orthorhombic Ca6Pt5Ag (Cmmm)
functional: ML-DFT (r2SCAN)
average interband ε₂ between 800 and 2500 nm: 41.9

monoclinic Mg5Al4 (C2/m)
functional: ML-DFT (r2SCAN)
average interband ε₂ between 800 and 2500 nm: 67.6

monoclinic Sc4Al3Ni4Ge10 (C2/c)
functional: ML-DFT (r2SCAN)
average interband ε₂ between 800 and 2500 nm: 37.7

YTiGa (I4/mmm)
functional: ML-DFT (r2SCAN)
average interband ε₂ between 800 and 2500 nm: 30.2

Hf3VB2N2 (P31m)
functional: ML-DFT (r2SCAN)
average interband ε₂ between 800 and 2500 nm: 28.0

cubic Y2Pt6B (Fm-3m)
functional: ML-DFT (r2SCAN)
average interband ε₂ between 800 and 2500 nm: 22.0

hexagonal Ba8Mg2Nb15Fe6 (P63/mmc)
functional: ML-DFT (r2SCAN)
average interband ε₂ between 800 and 2500 nm: 43.4

cubic Pd4GeAl (F-43m)
functional: ML-DFT (r2SCAN)
average interband ε₂ between 800 and 2500 nm: 33.5

La2NiAg6 (F-43m)
functional: ML-DFT (r2SCAN)
average interband ε₂ between 800 and 2500 nm: 42.0

tetragonal Y4P5 (I4/m)
functional: ML-DFT (r2SCAN)
average interband ε₂ between 800 and 2500 nm: 9.7

trigonal Zr11ZnB2PtN6 (P3m1)
functional: ML-DFT (r2SCAN)
average interband ε₂ between 800 and 2500 nm: 41.6

monoclinic Mg4IrGe (C2/c)
functional: ML-DFT (r2SCAN)
average interband ε₂ between 800 and 2500 nm: 31.6

rhombohedral Zn3Cr3Ni6Pd10 (R3m)
functional: ML-DFT (r2SCAN)
average interband ε₂ between 800 and 2500 nm: 56.8

tetragonal NbWPt2 (P4/mmm)
functional: ML-DFT (r2SCAN)
average interband ε₂ between 800 and 2500 nm: 40.1

Ta9Ti6Ga3Si14C6 (R-3m)
functional: ML-DFT (r2SCAN)
average interband ε₂ between 800 and 2500 nm: 32.5

tetragonal RhGaSn (I4/mmm)
functional: ML-DFT (r2SCAN)
average interband ε₂ between 800 and 2500 nm: 26.4

tetragonal YbAu4 (I4/m)
functional: ML-DFT (r2SCAN)
average interband ε₂ between 800 and 2500 nm: 39.2

HfZr9Sn2 (P4/mmm)
functional: ML-DFT (r2SCAN)
average interband ε₂ between 800 and 2500 nm: 53.8

hexagonal Sr8In3Sn15Pt11Rh (P-62m)
functional: ML-DFT (r2SCAN)
average interband ε₂ between 800 and 2500 nm: 34.7

PtAuZn2 (P4/mmm)
functional: ML-DFT (r2SCAN)
average interband ε₂ between 800 and 2500 nm: 24.4

Y6FeS2 (P-62m)
functional: ML-r2SCAN+rVV10
average interband ε₂ between 800 and 2500 nm: 31.4

orthorhombic HfSiSn (Cmcm)
functional: ML-DFT (r2SCAN)
average interband ε₂ between 800 and 2500 nm: 30.4

SrSn (Cmcm)
functional: ML-r2SCAN+rVV10
average interband ε₂ between 800 and 2500 nm: 5.7

tetragonal Ti2RhPtAg2Al2 (P-4m2)
functional: ML-DFT (r2SCAN)
average interband ε₂ between 800 and 2500 nm: 27.4

monoclinic Hf3Zr9N10 (C2/c)
functional: ML-DFT (r2SCAN)
average interband ε₂ between 800 and 2500 nm: 44.9

monoclinic Sr5Si4 (C2/m)
functional: ML-DFT (r2SCAN)
average interband ε₂ between 800 and 2500 nm: 8.5

Sn4CSeTe2 (P2/m)
functional: ML-DFT (r2SCAN)
average interband ε₂ between 800 and 2500 nm: 25.1

monoclinic La2AlAu2 (C2/m)
functional: ML-DFT (r2SCAN)
average interband ε₂ between 800 and 2500 nm: 41.6

tetragonal Sc2Pd9Sn (P4/mmm)
functional: ML-DFT (r2SCAN)
average interband ε₂ between 800 and 2500 nm: 30.7

trigonal Mg3Pt4Al2 (P-3m1)
functional: ML-DFT (r2SCAN)
average interband ε₂ between 800 and 2500 nm: 33.0

ZrPd2Sn (I4/mmm)
functional: ML-DFT (r2SCAN)
average interband ε₂ between 800 and 2500 nm: 25.5

cubic V12CuAl3 (Fm-3)
functional: ML-DFT (r2SCAN)
average interband ε₂ between 800 and 2500 nm: 55.2